Rough figures, taken from calculations and perturbed at random

Within approximate HSE, N on O's site next to Y on Hf's site in monoclinic HfO2 (P21/c) (remark: the host may rearrange around N_O–Y_Hf(+5); N_O–Y_Hf(+5) may not be converged; N_O(+5) may not be converged) is found to have a binding energy (positive if they attract) (N_O(+5) + Y_Hf(0) → N_O–Y_Hf(+5)) of 1.58 eV.
Within approximate HSE, C on Si's site next to interstitial C in 4H-SiC (P63mc) is found to have a binding energy (positive if they attract) (between neutral defects) of 3.67 eV.
A defect pair of an indium vacancy and substitutional silicon on the gallium site in InGaZnO4 (IGZO) (P2/m, No. 10) (ordered alloy phase) was studied in approximate HSE (remark: Si_Ga–v_In can rearrange into a lower defect), where its binding energy (positive if they attract) (Si_Ga(+1) + v_In(-3) → Si_Ga–v_In(-2)) equals 1.26 eV.
Within approximate HSE, a defect pair of substitutional beryllium on the boron site and substitutional beryllium on the boron site in h-boron nitride (P63/mmc, No. 194) is found to have a binding energy (positive if they attract) (Be_B(0) + Be_B(0) → Be_B–Be_B(0)) of 0.95 eV.
Within approximate HSE, a defect pair of a substitutional magnesium atom and a substitutional arsenic atom in cubic diamond (carbon) is found to have a binding energy (positive if they attract) (As_C(+1) + Mg_C(0) → As_C–Mg_C(+1)) of 3.3 eV.
Within approximate HSE, a defect pair of a zirconium vacancy and an oxygen vacancy in monoclinic zirconia (P21/c, No. 14) (remark: v_Zr can rearrange into a lower defect) is found to have a binding energy (positive if they attract) (v_O(+2) + v_Zr(-4) → v_O–v_Zr(-2)) of 3.35 eV.
Within approximate HSE, a defect pair of a substitutional nitrogen atom and a substitutional gallium atom in diamond cubic silicon (Fd-3m, No. 227) is found to have a binding energy (positive if they attract) (Ga_Si(-1) + N_Si(+1) → Ga_Si–N_Si(0)) of 0.68 eV.
Within approximate HSE, a defect pair of substitutional titanium on the magnesium site and substitutional sodium on the magnesium site in B1 magnesium oxide is found to have a binding energy (positive if they attract) (Na_Mg(-1) + Ti_Mg(0) → Na_Mg–Ti_Mg(-1)) of 0.15 eV.
Within approximate HSE, Mg on Hf's site next to W on Hf's site in HfZrO4 (Pc) (an ordered alloy) is found to have a binding energy (positive if they attract) (Fermi level at mid-gap) of 0.85 eV.
Within approximate HSE, a defect pair of an aluminum vacancy and substitutional zinc on the aluminum site in alpha-alumina (remark: Zn_Al–v_Al can rearrange into a lower defect; v_Al can rearrange into a lower defect) is found to have a binding energy (positive if they attract) (Zn_Al(-1) + v_Al(-1) → Zn_Al–v_Al(-2)) of 0.04 eV.
A defect pair of a strontium vacancy and substitutional magnesium on the titanium site in antiferrodistortive strontium titanate was studied in approximate HSE (remark: sensitive to the host's soft mode; the perfect host can distort, which the reference lacks; the host may rearrange around Mg_Ti–v_Sr(0); the host may rearrange around Mg_Ti(0); the host may rearrange around v_Sr(0)), where its binding energy (positive if they attract) (between neutral defects) equals 0.93 eV.
A defect pair of substitutional fluorine on the oxygen site and substitutional boron on the beryllium site in wurtzite beryllium oxide was studied in approximate HSE (remark: B_Be–F_O can rearrange into a lower defect), where its binding energy (positive if they attract) (B_Be(0) + F_O(+1) → B_Be–F_O(+1)) equals 0.96 eV.